Surrogate-model predictions

formula, method, remark, work of separation (WoS) [J/m^2]
Pm-3m CoGa(110) on Pnma SnSe(100), estimated r2SCAN+rVV10, this method failed a lab check: work of separation, 1
I4/mmm TaNi2(001) covered by Fm-3m Ir2P(110), estimated r2SCAN+rVV10, -, 4.3
R-3m Sb2Te3(0001) on Fm-3m SrO(100), estimated r2SCAN+rVV10, -, 0.4
P63/mmc Ti2GaC(10-10) on P4/mmm FePt(101), estimated r2SCAN+rVV10, -, 2.3